formula & method & remark & result \\
\hline
interface of In$_x$Ga$_{1-x}$As (x = 0.8125) with In$_{0.125}$Al$_{0.875}$As$_{0.3125}$Sb$_{0.6875}$, strained to InAs$_{0.25}$P$_{0.75}$ (001) & ML-HSE06+SOC & this method failed a lab check & CBM of In$_{0.125}$Al$_{0.875}$As$_{0.3125}$Sb$_{0.6875}$ relative to In$_{0.8125}$Ga$_{0.1875}$As 1.13 eV \\
Al0.75In0.25As/AlAs0.8125P0.125Sb0.0625 on GaAs(110) & ML-HSE06+SOC & this method failed a lab check & CBM of AlAs$_{0.8125}$P$_{0.125}$Sb$_{0.0625}$ relative to Al$_{0.75}$In$_{0.25}$As -0.07 eV \\
interface of In$_x$Ga$_{1-x}$As (x = 0.375) with AlAs, strained to GaAs (001) & ML-HSE06+SOC & this method failed a lab check & CBM of AlAs relative to In$_{0.375}$Ga$_{0.625}$As 0.44 eV \\
In0.125Ga0.875As0.1875Sb0.8125/In0.875Al0.125As on GaSb(001) & ML-HSE06+SOC & this method failed a lab check & CBM of In$_{0.875}$Al$_{0.125}$As relative to In$_{0.125}$Ga$_{0.875}$As$_{0.1875}$Sb$_{0.8125}$ -0.45 eV \\
interface of Mg$_{0.375}$Cd$_{0.125}$Zn$_{0.5}$O with Cd$_x$Zn$_{1-x}$O (x = 0.0625), strained to ZnO (10$\bar{1}$0) & ML-HSE06+SOC & this method failed a lab check & CBM of Cd$_{0.0625}$Zn$_{0.9375}$O relative to Mg$_{0.375}$Cd$_{0.125}$Zn$_{0.5}$O -0.31 eV \\
interface of In$_{0.5}$Al$_{0.5}$As$_{0.625}$P$_{0.375}$ with In$_{0.9375}$Al$_{0.0625}$As$_{0.1875}$P$_{0.8125}$, strained to InP (110) & ML-HSE06+SOC & this method failed a lab check & CBM of In$_{0.9375}$Al$_{0.0625}$As$_{0.1875}$P$_{0.8125}$ relative to In$_{0.5}$Al$_{0.5}$As$_{0.625}$P$_{0.375}$ -0.30 eV \\
interface of In$_{0.125}$Ga$_{0.875}$As$_{0.1875}$Sb$_{0.8125}$ with In$_x$Ga$_{1-x}$Sb (x = 0.1875), strained to In$_{0.75}$Al$_{0.25}$As (110) & ML-HSE06+SOC & this method failed a lab check & CBM of In$_{0.1875}$Ga$_{0.8125}$Sb relative to In$_{0.125}$Ga$_{0.875}$As$_{0.1875}$Sb$_{0.8125}$ 0.09 eV \\
CdSe/Hg0.125Zn0.875Se on GaAs(110) & ML-HSE06+SOC & this method failed a lab check & CBM of Hg$_{0.125}$Zn$_{0.875}$Se relative to CdSe 0.45 eV \\
interface of Si$_{1-x}$Ge$_x$ (x = 0.5625) with Si$_{1-x}$Ge$_x$ (x = 0.5), strained to Sn (110) & ML-HSE06+SOC & this method failed a lab check & CBM of Si$_{0.5}$Ge$_{0.5}$ relative to Si$_{0.4375}$Ge$_{0.5625}$ 0.03 eV \\
interface of Zn$_x$Cd$_{1-x}$Se (x = 0.4375) with Zn$_x$Mg$_{1-x}$Se (x = 0.25), strained to InP (001) & ML-HSE06+SOC & this method failed a lab check & CBM of Zn$_{0.25}$Mg$_{0.75}$Se relative to Zn$_{0.4375}$Cd$_{0.5625}$Se 0.82 eV \\
interface of In$_{0.75}$Al$_{0.0625}$Ga$_{0.1875}$P with GaAs, strained to In$_{0.3125}$Ga$_{0.6875}$As (001) & ML-HSE06+SOC & this method failed a lab check & CBM of GaAs relative to In$_{0.75}$Al$_{0.0625}$Ga$_{0.1875}$P -0.14 eV \\
interface of In$_x$Ga$_{1-x}$As (x = 0.6875) with In$_x$Al$_{1-x}$As (x = 0.625), strained to InP (001) & ML-HSE06+SOC & this method failed a lab check & CBM of In$_{0.625}$Al$_{0.375}$As relative to In$_{0.6875}$Ga$_{0.3125}$As 0.46 eV \\
interface of Al$_x$Ga$_{1-x}$As (x = 0.875) with Si$_{1-x}$Ge$_x$ (x = 0.84375), strained to GaAs (001) & ML-HSE06+SOC & this method failed a lab check & CBM of Si$_{0.15625}$Ge$_{0.84375}$ relative to Al$_{0.875}$Ga$_{0.125}$As -0.04 eV \\
interface of In$_{0.9375}$Al$_{0.0625}$As$_{0.1875}$P$_{0.8125}$ with In$_{0.8125}$Ga$_{0.1875}$As$_{0.1875}$P$_{0.8125}$, strained to GaAs$_{0.5}$Sb$_{0.5}$ (001) & ML-HSE06+SOC & this method failed a lab check & CBM of In$_{0.8125}$Ga$_{0.1875}$As$_{0.1875}$P$_{0.8125}$ relative to In$_{0.9375}$Al$_{0.0625}$As$_{0.1875}$P$_{0.8125}$ -0.05 eV \\
Al0.5625Ga0.4375As/In0.4375Al0.5625As0.5P0.5 on GaAs0.5Sb0.5(001) & ML-HSE06+SOC & this method failed a lab check & CBM of In$_{0.4375}$Al$_{0.5625}$As$_{0.5}$P$_{0.5}$ relative to Al$_{0.5625}$Ga$_{0.4375}$As -0.02 eV \\
interface of In$_{0.875}$Al$_{0.125}$As$_{0.5625}$P$_{0.4375}$ with In$_x$Ga$_{1-x}$Sb (x = 0.5625), strained to InP (001) & ML-HSE06+SOC & this method failed a lab check & CBM of In$_{0.5625}$Ga$_{0.4375}$Sb relative to In$_{0.875}$Al$_{0.125}$As$_{0.5625}$P$_{0.4375}$ 0.35 eV \\
Zn0.1875Cd0.8125Se/Zn0.1875Cd0.8125Se0.375Te0.625 on InP(001) & ML-HSE06+SOC & this method failed a lab check & CBM of Zn$_{0.1875}$Cd$_{0.8125}$Se$_{0.375}$Te$_{0.625}$ relative to Zn$_{0.1875}$Cd$_{0.8125}$Se 0.41 eV \\
interface of Cd$_x$Mg$_{1-x}$S (x = 0.0625) with In$_x$Al$_{1-x}$As (x = 0.25), strained to AlSb (001) & ML-HSE06+SOC & this method failed a lab check & CBM of In$_{0.25}$Al$_{0.75}$As relative to Cd$_{0.0625}$Mg$_{0.9375}$S -0.23 eV \\
interface of In$_{0.25}$Ga$_{0.75}$As$_{0.5625}$P$_{0.4375}$ with GaAs$_{1-x}$Sb$_x$ (x = 0.0625), strained to InP (001) & ML-HSE06+SOC & this method failed a lab check & CBM of GaAs$_{0.9375}$Sb$_{0.0625}$ relative to In$_{0.25}$Ga$_{0.75}$As$_{0.5625}$P$_{0.4375}$ -0.11 eV \\
interface of In$_x$Al$_{1-x}$As (x = 0.4375) with GaAs$_{1-x}$P$_x$ (x = 0.25), strained to GaAs (001) & ML-HSE06+SOC & this method failed a lab check & CBM of GaAs$_{0.75}$P$_{0.25}$ relative to In$_{0.4375}$Al$_{0.5625}$As -0.05 eV \\
interface of Al$_{0.0625}$Ga$_{0.9375}$As$_{0.4375}$Sb$_{0.5625}$ with In$_x$Al$_{1-x}$As (x = 0.5), strained to GaAs (110) & ML-HSE06+SOC & this method failed a lab check & CBM of In$_{0.5}$Al$_{0.5}$As relative to Al$_{0.0625}$Ga$_{0.9375}$As$_{0.4375}$Sb$_{0.5625}$ -0.03 eV \\
interface of Zn$_x$Cd$_{1-x}$Se (x = 0.6875) with Zn$_{0.8125}$Cd$_{0.1875}$Se$_{0.5625}$Te$_{0.4375}$, strained to InP (001) & ML-HSE06+SOC & this method failed a lab check & CBM of Zn$_{0.8125}$Cd$_{0.1875}$Se$_{0.5625}$Te$_{0.4375}$ relative to Zn$_{0.6875}$Cd$_{0.3125}$Se 0.37 eV \\
interface of Zn$_{0.375}$Cd$_{0.375}$Mg$_{0.25}$Se with Al$_{0.4375}$Ga$_{0.5625}$As$_{0.4375}$Sb$_{0.5625}$, strained to InP (001) & ML-HSE06+SOC & this method failed a lab check & CBM of Al$_{0.4375}$Ga$_{0.5625}$As$_{0.4375}$Sb$_{0.5625}$ relative to Zn$_{0.375}$Cd$_{0.375}$Mg$_{0.25}$Se 0.62 eV \\
interface of In$_{0.375}$Ga$_{0.625}$As$_{0.0625}$Sb$_{0.9375}$ with AlSb, strained to GaSb (001) & ML-HSE06+SOC & this method failed a lab check & CBM of AlSb relative to In$_{0.375}$Ga$_{0.625}$As$_{0.0625}$Sb$_{0.9375}$ 0.64 eV \\
GaAs0.6875P0.3125/GaAs0.25P0.75 on GaAs0.625Sb0.375(110) & ML-HSE06+SOC & this method failed a lab check & CBM of GaAs$_{0.25}$P$_{0.75}$ relative to GaAs$_{0.6875}$P$_{0.3125}$ 0.13 eV \\
interface of In$_{0.625}$Al$_{0.0625}$Ga$_{0.3125}$As with Hg$_{0.375}$Cd$_{0.625}$S$_{0.375}$Se$_{0.625}$, strained to GaAs (110) & ML-HSE06+SOC & this method failed a lab check & CBM of Hg$_{0.375}$Cd$_{0.625}$S$_{0.375}$Se$_{0.625}$ relative to In$_{0.625}$Al$_{0.0625}$Ga$_{0.3125}$As -0.52 eV \\
interface of InAs with In$_{0.8125}$Al$_{0.1875}$As$_{0.6875}$Sb$_{0.3125}$, strained to GaSb (001) & ML-HSE06+SOC & this method failed a lab check & CBM of In$_{0.8125}$Al$_{0.1875}$As$_{0.6875}$Sb$_{0.3125}$ relative to InAs 0.35 eV \\
AlSb0.5625P0.4375/In0.8125Al0.1875As on GaAs(001) & ML-HSE06+SOC & this method failed a lab check & CBM of In$_{0.8125}$Al$_{0.1875}$As relative to AlSb$_{0.5625}$P$_{0.4375}$ -0.32 eV \\
interface of Si$_{1-x}$Ge$_x$ (x = 0.28125) with Si$_{1-x}$Ge$_x$ (x = 0.03125), strained to GaAs (110) & ML-HSE06+SOC & this method failed a lab check & CBM of Si$_{0.96875}$Ge$_{0.03125}$ relative to Si$_{0.71875}$Ge$_{0.28125}$ -0.15 eV \\
interface of CdSe with Cd$_x$Mg$_{1-x}$Te (x = 0.5625), strained to CdTe (001) & ML-HSE06+SOC & this method failed a lab check & CBM of Cd$_{0.5625}$Mg$_{0.4375}$Te relative to CdSe 1.07 eV \\
interface of In$_x$Al$_{1-x}$Sb (x = 0.25) with Al$_{0.5625}$Ga$_{0.4375}$As$_{0.6875}$Sb$_{0.3125}$, strained to In$_{0.875}$Al$_{0.125}$P (001) & ML-HSE06+SOC & this method failed a lab check & CBM of Al$_{0.5625}$Ga$_{0.4375}$As$_{0.6875}$Sb$_{0.3125}$ relative to In$_{0.25}$Al$_{0.75}$Sb 0.18 eV \\
interface of In$_x$Ga$_{1-x}$As (x = 0.5625) with In$_x$Ga$_{1-x}$P (x = 0.4375), strained to GaAs (001) & ML-HSE06+SOC & this method failed a lab check & CBM of In$_{0.4375}$Ga$_{0.5625}$P relative to In$_{0.5625}$Ga$_{0.4375}$As 0.61 eV \\